Compound, Space group, Functional, Resistivity times mean free path along best axis [×10⁻¹⁶ Ω m²]
Y16Al12Sb, Cm, ML-DFT-r2SCAN, 43.4
NbZnRh2, Pmmn, ML-DFT-r2SCAN, 9.4
PrNiGa2, Cmmm, ML-DFT-r2SCAN, 9.4
YCo5SiPd2, Pnma, ML-DFT-r2SCAN, 15.7
Mn4In2Ga20Fe8Sn3, P4mm, ML-DFT-r2SCAN, 17.4
MnPd2Te2, Ibam, ML-DFT-r2SCAN, 21.7
TeSe3, P2_1/m, ML-r²SCAN+rVV10, 150
Cu4FeIn2, Cmmm, ML-DFT-r2SCAN, 11.0
YGa4Ag5Ru, Amm2, ML-DFT-r2SCAN, 15.0
Ca3Rh7Si4, P3m1, ML-DFT-r2SCAN, 16.6
Ir5LaPd4, C2/m, ML-DFT-r2SCAN, 9.3
CoCuAs4, P2/m, ML-DFT-r2SCAN, 14.1
Mg8Te, I4/mmm, ML-DFT-r2SCAN, 12.9
Zr2Ni5B2Al, P4/mmm, ML-DFT-r2SCAN, 8.0
La3Mg3Zn2, Cmcm, ML-DFT-r2SCAN, 20.5
Cd4Al2Bi, Cmcm, ML-DFT-r2SCAN, 13.2
Ca7CuNi7Sn2, P4/nmm, ML-DFT-r2SCAN, 16.8
ScVSn, P4/nmm, ML-DFT-r2SCAN, 18.8
Y2Ru2P2B, P-3m1, ML-DFT-r2SCAN, 14.4
Y4Ga4Si2RuPt6W, P-4m2, ML-DFT-r2SCAN, 16.5
YBiAsO, R3m, ML-DFT-r2SCAN, 16.2
Tl5Sn, Cmmm, ML-DFT-r2SCAN, 11.0
Ti10Zn2Pd27Pt3Au18, P4/m, ML-DFT-r2SCAN, 19.0
Ca3Pt2Al3, Cmcm, ML-DFT-r2SCAN, 11.6